A fitted model's guesses for known or invented materials.

formula  symmetry  theory  result
NaLaSi<sub>6</sub>Te<sub>11</sub>  No. 126  ML-r²SCAN + spin-orbit coupling  valence-band linear Rashba/Dresselhaus spin-splitting coefficient 0.000 eV Å
Ni<sub>3</sub>InSnS<sub>2</sub>  No. 10  ML-r2SCAN meta-GGA  cohesion energy 4.0 eV per atom
CuAuS<sub>4</sub>  No. 13  ML-r2SCAN meta-GGA  gravimetric heat capacity at constant volume (298 K) 0.35 J/(g K)
Sb3Ag3ZrTe8  R-3m  ML-r²SCAN+rVV10 shifted to the HSE06 gap  refractive index at 589 nm for light polarized along c 5.3